Neural-network predictions for real and hypothetical materials (not simulated directly):

Calculations on Si migration by the interstitial mechanism in K9Y3Si12O32F2 in P-1 (charge: 1, path: the easiest) with ML-HSE06 on a learned potential's paths yield a migration barrier E$_m$ of 1.61 eV.
Calculations on an In$_{0.6875}$Ga$_{0.3125}$As$_{0.625}$P$_{0.375}$/InP heterostructure, (001) orientation, at the in-plane lattice constant of In$_{0.5}$Al$_{0.5}$As with ML-HSE06 + spin-orbit coupling (remark: this method failed a lab check) yield a conduction band lineup (second layer measured from the first layer) of 0.23 eV.
With ML-r2SCAN+U, we obtain for NiSnF$_6$ in R$\bar{3}$ (remark: without LO-TO splitting) a highest optical phonon frequency at Γ of 611 1/cm.
With ML-DFT (r2SCAN), we obtain for Lu4Sc7Si3C5 in Cc an estimated E$_{gap}$ of 0.00 eV.